| Crystal | Space group | Case | Method | Remark | Result |
|---|---|---|---|---|---|
| amorphous Si77Al23 oxynitride with 7% N | - | - | ML-HSE | a learned potential made the glass | predicted gap with tail states 5.37 eV |
| Rh$_3$Sn–amorphous ZrO$_2$ interface | - | - | ML-r²SCAN | a learned potential made the glass | unrelaxed work of separation 1.09 J/m² |
| Ba$_2$CuGa$_7$ | P4mm, No. 99 | (Ga_Cu + Cu_Ga) defect complex, charge: 0 | ML-r²SCAN | - | energy to exchange two nearby atoms 0.03 eV |
| Ru dissolved in Al at 450 K | - | - | ML-r²SCAN | - | free energy of segregation to grain boundaries -0.48 eV |
| TlRhMo$_2$O$_8$ | P$\bar{3}$m1, No. 164 | (0001) face, from the bulk band edges | ML-r²SCAN | - | ionization potential 6.15 eV |
| Na$_2$Se | Pn$\bar{3}$m, No. 224 | (111) face, from the bulk band edges | ML-HSE | - | ionization potential 4.23 eV |
| Ag$_3$Pt–amorphous HfSiO$_4$ interface | - | - | ML-r²SCAN | a learned potential made the glass; this method failed a lab check | effective work function 4.38 eV |
| rock salt-type CaO(110) covered by Au(001) | - | - | ML-r²SCAN+rVV10 with HSE06 band edges | - | electron barrier 2.82 eV |
| Fm$\bar{3}$m TbAs(100) deposited on P3$_1$21 Se(10$\bar{1}$0) | - | - | ML-r²SCAN+rVV10 with HSE06 band edges | this method failed a lab check; 4f levels left out | electron barrier 0.77 eV |
| YF$_3$ | P3m1, No. 156 | - | ML-r²SCAN | - | formation energy -3.92 eV per atom |
| I4/mmm Th2N2Te(103) on P42/mnm SnO2(100) | - | - | ML-r²SCAN+rVV10 with HSE06 band edges | - | valence offset (film less substrate) 3.19 eV |
| Ba$_5$Ru$_2$O$_9$Cl$_2$ | P6$_3$/mmc, No. 194 | - | ML-r²SCAN | - | bulk modulus 56 GPa |
| Pnna BiTaO4(010) on P3121 BeF2(01-11), fit 2 | - | - | ML-r²SCAN+rVV10 | this method failed a lab check | work of separation 0.39 J/m² |
| NdCoSb$_2$ | P4/nmm, No. 129 | - | ML-r²SCAN | - | bulk modulus 73 GPa |
| I4/mmm In(101)/Fd$\bar{3}$m MgCu$_2$(100) | - | - | ML-r²SCAN+rVV10 | this method failed a lab check | work of separation 2.04 J/m² |
| Y4Hf3O12 | P-1 | C on O's site | ML-HSE | further charges may be stable | transition level above valence band (0/-1) 3.14 eV |
| Mg(0001)/ML ZrS$_3$ junction | - | - | ML-r²SCAN+rVV10 with HSE06 band edges | this method failed a lab check | electron barrier 0.01 eV |
| BeRuP$_4$ | P4$_1$, No. 76 | - | ML-r²SCANh | without LO-TO splitting | highest zone-center phonon frequency 608 cm⁻¹ |
| R$\bar{3}$m RbSmS$_2$(10$\bar{1}$4)/P4$_2$/nmc ZrO$_2$(001), lattice match 3 | - | - | ML-r²SCAN+rVV10 | this method failed a lab check | work of separation 0.71 J/m² |
| P4/nmm InBi(001) on F-43m TiPtGe(100) | - | - | ML-r²SCAN+rVV10 with HSE06 band edges | this method failed a lab check | electron barrier 1.00 eV |
| crystalline Mo$_3$ZrN$_4$–amorphous ZrO$_2$ interface, with 7 O/nm² at the interface | - | - | ML-r²SCAN | a learned potential made the glass | unrelaxed work of separation 3.85 J/m² |
| BiSeI | P$\bar{3}$m1, No. 164 | - | ML-rev-vdW-DF2 | - | formation energy -0.39 eV per atom |
| GaN covered by amorphous Si$_{0.9}$Er$_{0.1}$O$_{1.67}$N$_{0.19}$ | - | - | ML-r²SCAN with hybrid band edges | a learned potential made the glass; this method failed a lab check; 4f levels left out | electron barrier 3.61 eV |
| CuCrO$_4$ | P$\bar{1}$, No. 2 | - | ML-r²SCAN+U | - | shear modulus 29.1 GPa |